At the ML-r2SCAN+rVV10 level, P21/c LaVO4(011) on R-3m Ba3V2O8(01-12) shows a shortest interatomic distance across the interface of 2.4 angstrom.